Machine-learning estimates, not calculations

Within estimated r2SCAN+rVV10, cubic SrZrO₃(100) on top of FeAs₂(101) is found to have a work of separation of 1.3 J/m^2.
Cmcm TaB(010) on Fm-3m HfB12(100) was studied in estimated r2SCAN+rVV10, where its work of separation equals 5.06 J/m^2.
Within estimated r2SCAN+rVV10, TaC(100) on top of PrHg(110) is found to have a work of separation of 1.83 J/m^2.
the TiO2-terminated cubic perovskite-type BaTiO₃(001)–CoAl(110) interface was studied in estimated r2SCAN+rVV10 (remark: this method failed a lab check: a work of adhesion's change between two substrates), where its work of separation equals 1.84 J/m^2.